ML-r²SCAN+rVV10 with HSE06 band edges gives trigonal Ba5Nb4O15(0001) on a rhombohedral BaSnF6(01-12) substrate, coincidence cell 3 an Ev(film) - Ev(substrate) of 4.6 eV. ML-r²SCAN+rVV10 with HSE06 band edges gives cubic RbMnF3(100) on a rhombohedral BaTiO3(11-20) substrate an Ev(film) - Ev(substrate) of 0.2 eV.